NiAl7LaSr [Pmm2] by ML-r2SCAN meta-GGA → resistivity–mean free path product along the best axis 18 ×10⁻¹⁶ Ω m²
NpSmPbO6 [P42nm] by ML-r2SCAN shifted to the HSE06 gap (remark: 4f levels left out) → estimated energy difference ΔE (absorption onset minus band gap) 0.15 eV